Machine-learning estimates, not calculations

beta-Si₃N₄, Sn_Si-Y_Si
functional: surrogate DFT-HSE06
E_bind ((Sn_Si-Y_Si)¹⁻ formed from Sn_Si⁰ + Y_Si¹⁻, isolated defects minus complex): -0.13 eV

α-Al₂O₃, W_Al-Beᵢ
functional: ML-predicted DFT-HSE06
remark: shallow levels aren't counted
E(2+/3+) - E_VBM: 4.15 eV

ZnO (P6₃mc), interstitial N (Nᵢ) diffusion, wurtzite, singly negative
functional: surrogate DFT-r2SCAN
migration barrier: 1.35 eV

GeO2 (P3121), Cr migration by the interstitial mechanism, α-quartz, charge +1
functional: ML-predicted DFT-HSE06
migration barrier: 0.33 eV

SiO₂ (P3₂21), interstitial H (Hᵢ) diffusion, α-quartz, singly positive
functional: ML-estimated DFT-r2SCAN
migration barrier: 0.46 eV

bixbyite In2O3 (Ia-3), F on O's site next to interstitial N
functional: estimated DFT-HSE06
remark: shallow levels aren't counted
E(0/2+) - E_VBM: 1.53 eV

4H-SiC, Nᵢ-Naᵢ
functional: surrogate DFT-HSE06
remark: shallow levels aren't counted
E(0/1+) - E_VBM: 1.28 eV

zincblende AlAs (F4̄3m), N_As-Cᵢ
functional: ML-DFT-HSE06
remark: shallow levels aren't counted
E(0/1+) - E_VBM: 0.47 eV

CdTe (F-43m), Sc migration by the vacancy mechanism, zinc-blende, on Cd's site, paired with a vacancy of Cd, charge -1
functional: ML-estimated DFT-r2SCAN
migration barrier: 1.21 eV

GaN (P63mc), Zr migration by the interstitial mechanism, wurtzite, charge 0
functional: ML-DFT-r2SCAN
migration barrier: 1.84 eV

C (Fd-3m), P on C's site next to Ti on C's site
functional: ML-estimated DFT-HSE06
remark: shallow levels aren't counted
E(1-/0) - E_VBM: 4.07 eV

HfO₂ (Pca2₁), Be_Hf-Oᵢ
functional: estimated DFT-HSE06
remark: shallow levels aren't counted
E(0/1+) - E_VBM: 1 eV

HfZrO₄ (Pc), Si_Zr-Ta_Hf, compositionally ordered alloy
functional: surrogate DFT-HSE06
remark: shallow levels aren't counted
E_CBM - E(1-/1+): 0.76 eV

zincblende InP, I_P-Zn_In
functional: surrogate DFT-HSE06
E_bind (neutral pair from neutral constituents, isolated defects minus complex): 2.07 eV

cassiterite (SnO₂), Ca_Sn-Ta_Sn
functional: surrogate DFT-HSE06
remark: shallow levels aren't counted
E(1-/0) - E_VBM: 0.85 eV

ZrO2 (P42/nmc), Mn migration by the interstitial mechanism, tetragonal, charge +1
functional: ML-predicted DFT-HSE06
migration barrier: 1.85 eV

Sc₂O₃ (Ia3̄), v_O-mediated F_O diffusion, bixbyite, singly positive
functional: ML-estimated DFT-r2SCAN
migration barrier: 2.22 eV

sinoite (Si₂N₂O), Sc_Si-Feᵢ
functional: ML-predicted DFT-HSE06
E_bind (Fermi energy at the conduction band edge, isolated defects minus complex): -0.2 eV

rhombohedral LaAlO₃ (R3̄c), B_La-Mg_La
functional: ML-DFT-HSE06
remark: shallow levels aren't counted
E(3-/1-) - E_VBM: 4.62 eV

ZnTe (F-43m), Co migration by the interstitial mechanism, zinc-blende, charge +1
functional: surrogate DFT-r2SCAN
migration barrier: 0.43 eV

InGaZnO₄ (P2/m), Be_In-Zn_In, compositionally ordered alloy
functional: ML-DFT-HSE06
remark: shallow levels aren't counted
E_CBM - E(1+/2+): 2.96 eV

diamond-cubic Ge (Fd3̄m), Sn_Ge-Fᵢ
functional: estimated DFT-HSE06
E_bind ((Sn_Ge-Fᵢ)¹⁺ formed from Sn_Ge⁰ + Fᵢ¹⁺, isolated defects minus complex): -0.02 eV

CuAu-I ordered InGaAs₂, Be_Ga-W_In, compositionally ordered alloy
functional: surrogate DFT-HSE06
E_bind (Fermi energy at the conduction band edge, isolated defects minus complex): 0.25 eV

wurtzite AlN (P63mc), As on Al's site next to Be on Al's site
functional: ML-predicted DFT-HSE06
E_bind ((As_Al-Be_Al)³⁻ formed from As_Al²⁻ + Be_Al¹⁻, isolated defects minus complex): -0.65 eV

Ga₂O₃ (C2/m), v_Ga-mediated Sr_Ga diffusion, β-phase, net charge -4
functional: estimated DFT-r2SCAN
migration barrier: 2.27 eV

zincblende SiGe, C_Ge-S_Ge, compositionally ordered alloy
functional: ML-estimated DFT-HSE06
E_bind ((C_Ge-S_Ge)⁰ formed from C_Ge⁰ + S_Ge⁰, isolated defects minus complex): 0.34 eV

2H-WS₂, v_W-Clᵢ
functional: ML-predicted DFT-HSE06
remark: shallow levels aren't counted
E(1-/0) - E_VBM: 0.33 eV

hafnon (HfSiO₄), Ge_Si-K_Hf
functional: ML-DFT-HSE06
remark: shallow levels aren't counted
E(3-/2-) - E_VBM: 1.92 eV

cubic BN, v_B-Feᵢ
functional: ML-predicted DFT-HSE06
E_bind ((v_B-Feᵢ)¹⁻ formed from v_B²⁻ + Feᵢ¹⁺, isolated defects minus complex): 5.56 eV